* NaCOF$_{3}$ (No. 14): ML-r2SCAN + SOC hole-band spin splitting 0.00 meV
* RbScSn2F8 (P-1): ML-r2SCAN + SOC hole-band spin splitting 0.00 meV
* Li2Ga2Te3Se (C2): ML-r2SCAN + SOC hole-band spin splitting 7.31 meV
* KNa$_{2}$Li$_{3}$Cu$_{6}$Cl$_{12}$ (No. 15): ML-r2SCAN + SOC hole-band spin splitting 0.00 meV
* SrBi$_{2}$TiO$_{6}$ (No. 146): ML-r2SCAN + SOC hole-band spin splitting 20.41 meV
* NaSbClF$_{3}$ (No. 61): ML-r2SCAN + SOC hole-band spin splitting 0.00 meV
* Sr$_{9}$Bi$_{4}$O$_{3}$ (No. 107): ML-r2SCAN + SOC hole-band spin splitting 0.00 meV
* TlCs$_{2}$AlF$_{6}$ (No. 148): ML-r2SCAN + SOC hole-band spin splitting 0.00 meV
* LaGdN2 (R-3m): ML-r2SCAN + SOC hole-band spin splitting 0.01 meV
* Sr2TeSe5 (Cmm2): ML-r2SCAN + SOC hole-band spin splitting 20.04 meV
* AgGaSiS4 (I-4): ML-r2SCAN + SOC hole-band spin splitting 19.39 meV
* MoSBr$_{4}$O$_{4}$ (No. 9): ML-r2SCAN + SOC hole-band spin splitting 15.59 meV